At the ML-r2SCAN level, Zn3Mo2O10H2 (space group #2) (remark: without LO-TO splitting) shows a top optical phonon of 3775 cm-1.
According to ML-r2SCAN, CoAgS4 (space group #10) has a plasma frequency of 1.04 eV.
According to ML-r2SCAN, a-Co-B-C (28 at.% B and 9 at.% C, balance Co) (remark: a learned potential made the glass) has a formation energy of 0.08 eV/atom.
According to ML-r2SCAN, VB2/GaSb(110) has an interface energy of 1.56 J/m².